At the ML-r2SCAN+U and HSE06 level, trigonal calcium iron oxide (Ca2FeO3) (space group No. 164) shows a n of 1.97.